Surrogate-model predictions

Bi₄Si₃O₁₂(110) grown on ZnTiO₃(101̄4) by ML-predicted r2SCAN+rVV10 => interface separation energy 0.93 J m-2
P63mc ZnS(10-10) on P21/c HfO2(111) by ML-predicted r2SCAN+rVV10 => interface separation energy 0.92 J m-2
TiB₂(0001) grown on fcc Co(100) by ML-predicted r2SCAN+rVV10 => interface separation energy 5.6 J m-2
Pt₃Te₄(0001) grown on TeO₂(110) by ML-predicted r2SCAN+rVV10 (remark: this method failed a lab check: work of separation) => interface separation energy 0.22 J m-2
Pt₂Si(112) grown on Ag₂SO₄(011) by ML-predicted r2SCAN+rVV10 (remark: this method failed a lab check: work of separation) => interface separation energy 1.3 J m-2
CuCl(110) grown on Ba₂HfS₄(001) by ML-predicted r2SCAN+rVV10 => interface separation energy 0.57 J m-2
R-3m Bi2Te3(0001) on Fm-3m CaTe(100) by ML-predicted r2SCAN+rVV10 => interface separation energy 0.27 J m-2
Fm-3m Al(100) on I41/a SrMoO4(001) by ML-predicted r2SCAN+rVV10 (remark: this method failed a lab check: work of separation) => interface separation energy 0.84 J m-2
ZrS₂(0001) grown on Sr₃GaN₃(0001) by ML-predicted r2SCAN+rVV10 => interface separation energy 0.57 J m-2
PtSe₂(0001) grown on Cs₂SnCl₆(111) by ML-predicted r2SCAN+rVV10 (remark: this method failed a lab check: work of separation) => interface separation energy 0.3 J m-2
Li-terminated LiAlO₂(101)–Rh(001) interface by ML-predicted r2SCAN+rVV10 (remark: this method failed a lab check: a work of adhesion's change between two substrates) => work of interfacial separation per unit area 0.98 J m-2
Lu(101̄1) grown on NbRuSb(100) by ML-predicted r2SCAN+rVV10 (remark: this method failed a lab check: work of separation) => interface separation energy 3.11 J m-2
PrN(100) grown on Ho₂O₂Se(011̄1) by ML-predicted r2SCAN+rVV10 => interface separation energy 1.22 J m-2
YIr₂(111) grown on ScB₂(0001) by ML-predicted r2SCAN+rVV10 => interface separation energy 5.67 J m-2
Pd₃Sn(100) grown on Pt(111) by ML-predicted r2SCAN+rVV10 => interface separation energy 3.62 J m-2
Fm-3m NiSi2(111) on Pnma Ca3AsN(110) by ML-predicted r2SCAN+rVV10 (remark: this method failed a lab check: work of separation) => interface separation energy 1.3 J m-2